Estimates for ideal, clean interfaces

surrogate r²SCAN+rVV10 run on Fd-3m ZrMo2(100) on Pnma NiGe(001) finished: work of separation = 4.45 J/m2
surrogate r²SCAN+rVV10 run on Pm-3m Pd3Sn(111) on Pm-3m NdB6(111) finished: work of separation = 2.5 J/m2
surrogate r²SCAN+rVV10 run on TaGe2(10-10) on a Te3SeO8(001) substrate (remark: this method failed a lab check: work of separation) finished: work of separation = 1.3 J/m2
surrogate r²SCAN+rVV10 run on CaO2H2(0001) on a La2O2Te(101) substrate finished: work of separation = 0.72 J/m2
surrogate r²SCAN+rVV10 run on Mo3Te4(11-20) on a BaGeF6(01-12) substrate (remark: this method failed a lab check: work of separation) finished: work of separation = 0.31 J/m2
surrogate r²SCAN+rVV10 run on Ta(110) on C-ended Ti3AlC(001) (antiperovskite structure) (remark: this method has passed no lab check, and failed one on pairs that react) finished: work of separation = 4.2 J/m2
surrogate r²SCAN+rVV10 run on Cu3Sn(100) on an Al2TiO5(010) substrate (remark: this method failed a lab check: work of separation) finished: work of separation = 0.64 J/m2
surrogate r²SCAN+rVV10 run on ThO2(110) on a TbNiSb(110) substrate finished: work of separation = 1.27 J/m2
surrogate r²SCAN+rVV10 run on NiMnSb(100) on a BaZnF4(010) substrate (remark: this method failed a lab check: work of separation) finished: work of separation = 0.72 J/m2
surrogate r²SCAN+rVV10 run on CrB(010) on a PdSe2(001) substrate (remark: this method failed a lab check: work of separation) finished: work of separation = 2.16 J/m2
surrogate r²SCAN+rVV10 run on Fd-3m C(110) on P63/mmc GaS(0001) finished: work of separation = 0.33 J/m2
surrogate r²SCAN+rVV10 run on Im-3m Ta(100) on P-4m2 Ga2AsP(100) [zincblende (110)] (remark: this method failed a lab check: work of separation) finished: work of separation = 3.44 J/m2
surrogate r²SCAN+rVV10 run on CaHCl(001) on a CaMoO4(101) substrate finished: work of separation = 0.26 J/m2
surrogate r²SCAN+rVV10 run on Zr2Ni(211) on an Ag(100) substrate finished: work of separation = 2.8 J/m2
surrogate r²SCAN+rVV10 run on YAg(110) on a TbVO4(110) substrate (remark: this method failed a lab check: work of separation) finished: work of separation = 1.93 J/m2
surrogate r²SCAN+rVV10 run on LiI(110) on a LaInO3(001) substrate finished: work of separation = 1.22 J/m2
surrogate r²SCAN+rVV10 run on HfMo2(111) on an YZn(100) substrate finished: work of separation = 3.81 J/m2
surrogate r²SCAN+rVV10 run on Pd(100) on a MgPSe3(0001) substrate (remark: this method failed a lab check: work of separation) finished: work of separation = 1.4 J/m2
surrogate r²SCAN+rVV10 run on film of Nb(110) on AlPO4(10−12) (berlinite type) (remark: this method failed a lab check: a work of adhesion's change between two substrates) finished: work of separation = 1.97 J/m2
surrogate r²SCAN+rVV10 run on P63/mmc Ru(0001) on P-3m1 TiS2(0001) (remark: this method failed a lab check: work of separation) finished: work of separation = 1.71 J/m2
surrogate r²SCAN+rVV10 run on hexagonal GaN(0001)A on an Ag2SiS3(10-1) substrate finished: work of separation = 0.93 J/m2
surrogate r²SCAN+rVV10 run on I4/mmm In(101) on Fm-3m K2Te(111) (remark: this method failed a lab check: work of separation) finished: work of separation = 0.33 J/m2
surrogate r²SCAN+rVV10 run on PdCu3(111) on a V2C(010) substrate finished: work of separation = 3.8 J/m2
surrogate r²SCAN+rVV10 run on PdGe(101) on an Y4C5(110) substrate finished: work of separation = 1.96 J/m2